Surrogate-model predictions

## film of orthorhombic NiSi(001) on orthorhombic BaPbO3(121)
ML-r²SCAN+rVV10 results
remark: this method failed a lab check: work of separation
work of separation: 3.2 J/m²

## film of cubic Rb2Te(110) on tetragonal Cu2CdSiTe4(001)
ML-r²SCAN+rVV10 results
work of separation: 0.4 J/m²

## film of orthorhombic BaI2(101) on monoclinic Ta2O5(100)
ML-r²SCAN+rVV10 results
work of separation: 0.5 J/m²

## Pm-3m CsPbF3(100) on P213 RuSi(100)
ML-r²SCAN+rVV10 results
work of separation: 0.9 J/m²

## film of hexagonal YCu5(11-21) on rhombohedral RhF3(0001)
ML-r²SCAN+rVV10 results
remark: this method failed a lab check: work of separation
work of separation: 4.1 J/m²

## film of fcc Ag(100) on rhombohedral Ti8C5(01-12)
ML-r²SCAN+rVV10 results
work of separation: 2.1 J/m²

## film of tetragonal ZnGeP2(101) on tetragonal ZnCN2(110)
ML-r²SCAN+rVV10 results
work of separation: 0.7 J/m²

## V(110) on MnP-structured NiGe(111)
ML-r²SCAN+rVV10 results
remark: this method has passed no lab check, and failed one on pairs that react
work of separation: 4 J/m²

## film of cubic BP(100) on rhombohedral Ba2PCl(10-14)
ML-r²SCAN+rVV10 results
work of separation: 1.8 J/m²

## CuZn(110) on FeSi-structured RhSi(110)
ML-r²SCAN+rVV10 results
remark: this method has passed no lab check, and failed one on pairs that react
work of separation: 2.6 J/m²

## film of hexagonal PdTe(10-10) on cubic Ta3Al2C(110)
ML-r²SCAN+rVV10 results
work of separation: 2.9 J/m²

## film of rhombohedral Ti5Al2C3(0001) on cubic CuI(111)A
ML-r²SCAN+rVV10 results
remark: this method failed a lab check: work of separation
work of separation: 1.6 J/m²